Estimated by a model fitted to DFT

{"formula": "Fe3Al(111) (Fm-3m) grown on BeSe(111)A (F-43m)", "xc": "surrogate r2SCAN+rVV10", "remark": "this method failed a lab check: work of separation", "ideal work of separation [J/m^2]": 1.79}
{"formula": "Zr3Ge(100) (P4_2/n) grown on Si(110) (Fd-3m)", "xc": "surrogate r2SCAN+rVV10", "remark": "this method failed a lab check: work of separation", "ideal work of separation [J/m^2]": 3.71}
{"formula": "P63/mmc V2AlC(0001) on Fddd TiGe2(010)", "xc": "surrogate r2SCAN+rVV10", "ideal work of separation [J/m^2]": 4.18}
{"formula": "Cr(100) (Im-3m) grown on BaSe(100) (Fm-3m)", "xc": "surrogate r2SCAN+rVV10", "remark": "this method failed a lab check: work of separation", "ideal work of separation [J/m^2]": 0.76}
{"formula": "BaNbO3(100) (Pm-3m) grown on BeO2H2(001) (P2_12_12_1)", "xc": "surrogate r2SCAN+rVV10", "remark": "this method failed a lab check: work of separation", "ideal work of separation [J/m^2]": 0.91}
{"formula": "Pm-3m AuZn(100) on I4/m Nb5Se4(100)", "xc": "surrogate r2SCAN+rVV10", "ideal work of separation [J/m^2]": 0.89}
{"formula": "InF3(10-14) (R-3c) grown on Zn2V2O7(110) (C2/m)", "xc": "surrogate r2SCAN+rVV10", "ideal work of separation [J/m^2]": 1.25}
{"formula": "Fm-3m TiC(100) on F-43m ErNiSb(110)", "xc": "surrogate r2SCAN+rVV10", "remark": "this method failed a lab check: work of separation", "ideal work of separation [J/m^2]": 1.99}